Values estimated by a neural network (not first-principles results):

Compound; Symmetry; Case; Theory; Remark; Result
KMgNaSe₄Sn; P-42c; -; ML-r²SCAN+rVV10; -; formation energy -1.1 eV/atom
ZrOs on ZnSe(001); -; -; ML-r²SCAN with HSE06 band edges; this method failed a lab check; electron barrier 0.9 eV
FeCoGe2; P21; -; ML-r2SCAN; -; formation energy 0.0 eV/atom
As₂Ru; P2₁/c; neutral V_Ru, Ru-rich limit; ML-r2SCAN; -; formation energy 3.5 eV
O₄ScTa; P2₁2₁2; -; ML-r2SCAN; -; formation energy -3.5 eV/atom
t-O₂Zr; -; Al_Zr; an ML model of the study of a defect (r²SCAN, against HSE06's band edges); further charges may be stable; defect's formation energy in mid-gap, under the growth that favours it 0.7 eV
Hf16Pb3TeO40; P1; (010) surface; ML-r2SCAN; -; surface energy 1.2 J/m2
BeCu₄P₂; Ibam; -; ML-r²SCAN+rVV10; -; predicted band gap 0.0 eV
S₂SnSr; R-3m; migration of the Sn vacancy, ion charge: 2, path: the easiest; ML-r²SCAN+rVV10 on a learned potential's paths; -; migration barrier 1.5 eV
CdTe(110)/hexagonal Si₃N₄(11-20); -; -; ML-r²SCAN+rVV10 with HSE06 band edges; -; valence offset (film less substrate) 1.5 eV
RbInO2; R-3m; Rb vacancy; ML-r²SCAN with HSE06 band edges; further charges may be stable; transition level above valence band (0/-1) 0.8 eV
CoLi₂Si₃; P6₃/mmc; -; ML-r2SCAN; -; predicted band gap 0.0 eV
CdPt₄Pu₂S₁₃Sr₄; C2/m; -; ML-r2SCAN; -; hole mass 4 m_e
In2SeS2; Pnma; (100) surface; ML-r²SCAN+rVV10; -; surface energy 0.3 J/m2
NbSn₂/AlGaSb₂(001) metal-semiconductor junction; -; -; ML-r²SCAN with HSE06 band edges; this method failed a lab check; electron barrier 0.5 eV
CrCoZn2; P4mm; -; ML-r2SCAN; -; shear modulus 67 GPa